Surrogate-model predictions for materials that may not exist:

| Formula | Symmetry | System | Method | Remark | Result |
|---|---|---|---|---|---|
| cubic Ca$_3$Fe$_2$MoH$_9$ | F$\bar{4}$3m, No. 216 | - | ML-DFT (r2SCAN) | - | shear modulus 50 GPa |
| CaBiO2Cl | I4mm | - | ML-r2SCAN+rVV10 | - | hole mass 1.57 m_e |
| film of Cr$_3$C$_2$(001) on Pd$_2$Si(10$\bar{1}$0) | - | - | ML-r2SCAN+rVV10 | this method failed a lab check | work of separation 3.85 J/m² |
| Ba3BiO5 | C2 | temperature: 300 | ML-r2SCAN+rVV10 | - | mean lattice thermal conductivity with one isotope of each element at 300 K by the Boltzmann equation in r2SCAN 1.01 W/(m K) |
| monoclinic K$_2$AgInMo$_3$O$_{12}$ | P2$_1$, No. 4 | - | ML-DFT (r2SCAN) | - | electron effective mass 7.0 electron masses |
| cubic NiDyCr$_4$S$_8$ | F$\bar{4}$3m, No. 216 | - | ML-r2SCAN and HSE06 | - | static dielectric constant 12.1 |
| C3H6NNaO4 | P21/c | O migration by the vacancy mechanism, charge: -2, path: the easiest | ML-HSE06 on a learned potential's paths | - | migration barrier 0.84 eV |
| hexagonal SrBe$_2$ | P6/mmm, No. 191 | - | ML-r2SCAN+rVV10 | - | formation energy 0.26 eV per atom |